Rough figures, taken from calculations and perturbed at random.

The ΔE_seg (deepest site) obtained with approximate DFT (r2SCAN) for La in Mo at 900 K is about -2.18 eV.
Evaluating the ΔE_seg (deepest site) for Mn in the Rh matrix (T = 550 K) with approximate DFT (r2SCAN) gives about -0.06 eV.
Approximate DFT (r2SCAN) ΔE_seg (deepest site) for Sb in the Ta matrix (T = 750 K): -0.72 eV.
Applied to Hg in Pd at 450 K, approximate DFT (r2SCAN) gives the ΔE_seg (deepest site) as -0.2 eV.
Going by approximate DFT (r2SCAN), the ΔE_seg (deepest site) for In in Pd at 550 K should be -0.62 eV.
The ΔE_seg (deepest site) that approximate DFT (r2SCAN) assigns to Y in the Ta matrix (T = 400 K) is -1.6 eV.
Based on approximate DFT (r2SCAN), the ΔE_seg (deepest site) for Ir in Al at 850 K is estimated at -1.07 eV.
Estimated ΔE_seg (deepest site) for Rh in the Ag matrix (T = 900 K) (approximate DFT (r2SCAN)): about -0.02 eV.
The approximate DFT (r2SCAN) functional places the ΔE_seg (deepest site) for Be in the Al matrix (T = 700 K) at -0.55 eV.
Based on approximate DFT (r2SCAN), the ΔE_seg (deepest site) for Au in the Pd matrix (T = 800 K) is estimated at about -0.01 eV.
Going by approximate DFT (r2SCAN), the ΔE_seg (deepest site) for Na in W at 850 K should be about -1.14 eV.
As for Mn in Co at 400 K, the ΔE_seg (deepest site) with approximate DFT (r2SCAN) comes out at -0.70 eV.
Modelling Zr in Ru at 850 K with approximate DFT (r2SCAN), one finds that the ΔE_seg (deepest site) is about -1.3 eV.
Using approximate DFT (r2SCAN), we find that the ΔE_seg (deepest site) for Pb in the Mo matrix (T = 650 K) is about -1.56 eV.
Using approximate DFT (r2SCAN), we find that the ΔE_seg (deepest site) for Rh in the Pd matrix (T = 900 K) is about 0.08 eV.
